Machine-learning estimates, not calculations

rhombohedral LiTaO3, N_int^-1 | surrogate r2SCAN | long-range migration barrier 0.99 eV
zinc-blende SiGe, interstitial Fe atom with substitutional Sr on the Si site as its nearest neighbour, an ordered alloy | ML-estimated HSE06 (remark: shallow levels aren't counted) | transition level above valence band (0/-1) 0.56 eV
zinc-blende GaAs, S on the As sublattice paired with Co at an interstitial site at nearest-neighbour distance | ML-estimated HSE06 | fixed-charge binding energy (q = +2) -0.37 eV
orthorhombic Si2N2O, interstitial Sn atoms [+2] | ML-HSE06 | kinetic barrier to long-range diffusion 0.93 eV
wurtzite AlN, Ti on Al's site next to interstitial C | ML-HSE06 (remark: shallow levels aren't counted) | transition level above valence band (+3/+2) 0.81 eV
InGaZnO4 (space group P2/m), complex of a vacancy on the In site and a Fe_i interstitial, an ordered alloy | surrogate HSE06 | neutral-state association energy 6.45 eV
Hf0.5Zr0.5O2 in hafnia's polar orthorhombic form, with Hf and Zr in alternate (001) planes, S on O's site next to Y on Hf's site | ML-estimated HSE06 | pair binding energy at total charge -1 0.07 eV
InGaAs2, Sn interstitial with charge 0, ordered zinc-blende | ML-predicted r2SCAN | migration barrier 0.56 eV
cubic BN, Se interstitial carrying total charge 0 | ML-predicted HSE06 | activation energy for migration 2.44 eV
4H-SiC, complex of substitutional Ga on the C sublattice and a Si vacancy | ML-predicted HSE06 | binding energy (positive if they attract) (Ga_C(-1) + v_Si(-2) → Ga_C–v_Si(-3)) 1.94 eV
rutile GeO2 (space group P42/mnm), Mn on Ge's site next to Mo on Ge's site | ML-estimated HSE06 (remark: shallow levels aren't counted) | +3/+2 thermodynamic level below the CBM 3.32 eV
bixbyite In2O3 (space group Ia-3), extra Ni atom between lattice sites adjacent to substitutional Be on the In site | estimated HSE06 | pair binding energy for a Fermi level at the conduction band's bottom 1.25 eV